Neural-network predictions (not simulated directly):

We ran ML-r2SCAN+U and HSE06 on Mg2AlO4 (C2/c) and found that its high-frequency relative permittivity is 2.89.
We ran ML-r2SCAN+rVV10 on a TiC(100) contact to HfSe2 monolayer and found that its work per unit area to rigidly separate the interface is 0.48 J/m2.
We ran ML-r²SCAN on In17Te2PbSbO36 (P1) and found that its predicted band gap E_g is 1.27 eV.
When a (0001) slab of KSbTeO6 (P-31c) is calculated with ML-r²SCAN, the ionisation energy is 5.82 eV.